Values estimated by a neural network for known or invented materials (not calculations):

compound; space group; case; functional; remark; result
crystalline Nb3YN4 on amorphous HfO2; -; -; ML-r²SCAN; a learned potential made the glass; unrelaxed work of separation 2.20 J/m²
niobium in aluminum at 700 K; -; -; ML-r²SCAN; -; free energy of segregation to grain boundaries -0.37 eV
ZrAu2Ru; Fm-3m, no. 225; neutral missing ruthenium atom (v_Ru), Ru-rich; ML-r²SCAN; -; formation energy 0.24 eV
KNaLiThAgSe4; P-1, no. 2; -; ML-r²SCAN+rVV10; -; electron effective mass 1.14 m_e